Predictions of a model fitted to DFT for known or invented materials (not first-principles results)

YBTe₃ in P1, No. 1 was studied in ML-r2SCAN+rVV10 and r2SCAN, where its polaron-renormalized hole effective mass equals 0.6 m_0.
Within ML-r2SCAN, Ca₂MnGe₂ in C2/m, No. 12 is found to have an imaginary part of the interband dielectric function at 5 eV of 6.7.
Within ML-r2SCAN+rVV10, P-4m2 HgCdTe2(112) [zincblende (110)] on I41/amd HfSiO4(101) is found to have a shortest nearest-neighbor distance across the interface of 2.3 Å.
Within ML-r2SCAN shifted to the HSE06 gap, Pr₄Si₂O₇Se₃ in P1, No. 1 is found to have a long-wavelength limit of the optical refractive index n∞ of 2.2.